Estimated by a model fitted to DFT

crystal  theory  remark  result
Heusler Co₂FeGa(100)/trigonal Ti₂O(011̄1)  surrogate r2SCAN+rVV10  -  work of interfacial separation 3.78 J m-2
cubic PdCu₃(110)/hexagonal TiB₂(0001)  surrogate r2SCAN+rVV10  -  work of interfacial separation 4.81 J m-2
Be(0001) on NaCl(110) (rock salt structure)  surrogate r2SCAN+rVV10  this method failed a lab check: a work of adhesion's change between two substrates  work of separation (WoS) 0.41 J m-2
P42/mmc PtS(100) on I4/mmm Ba2ZnN2(101)  surrogate r2SCAN+rVV10  -  work of interfacial separation 1.82 J m-2
hexagonal Ru(0001)/orthorhombic V₂MoO₈(010)  surrogate r2SCAN+rVV10  this method failed a lab check: work of separation  work of interfacial separation 2.34 J m-2
cubic Nb₃Ge(111)/1T'-MoTe₂(001)  surrogate r2SCAN+rVV10  -  work of interfacial separation 1.92 J m-2
Fm-3m BaO(100) on I-42m Cu2CdGeTe4(103)  surrogate r2SCAN+rVV10  -  work of interfacial separation 0.45 J m-2
orthorhombic Cr₃C₂(100)/Ruddlesden-Popper Ca₃Ti₂O₇(100)  surrogate r2SCAN+rVV10  this method failed a lab check: work of separation  work of interfacial separation 1.5 J m-2
P4/mmm MnPt(001) on R-3m CdCl2(0001)  surrogate r2SCAN+rVV10  this method failed a lab check: work of separation  work of interfacial separation 0.63 J m-2
hexagonal LaZn₅(0001)/cubic MgAg(110)  surrogate r2SCAN+rVV10  -  work of interfacial separation 2.25 J m-2
Td-WTe₂(001)/tetragonal CuAu(110)  surrogate r2SCAN+rVV10  -  work of interfacial separation 0.92 J m-2
tetragonal Ta₂B(001)/orthorhombic BaTiO₃(100)  surrogate r2SCAN+rVV10  this method failed a lab check: work of separation  work of interfacial separation 3.32 J m-2
R-3m KErS2(10-14) on Pnnm FeSe2(101)  surrogate r2SCAN+rVV10  -  work of interfacial separation 0.67 J m-2
Fm-3m Ag(100) on P42/mnm V8N(100)  surrogate r2SCAN+rVV10  -  work of interfacial separation 3.18 J m-2
Pnma IrGe(011) on I41/a BaMoO4(101)  surrogate r2SCAN+rVV10  this method failed a lab check: work of separation  work of interfacial separation 0.64 J m-2
cubic Li₂S(111)/rhombohedral B₆As(0001)  surrogate r2SCAN+rVV10  -  work of interfacial separation 0.73 J m-2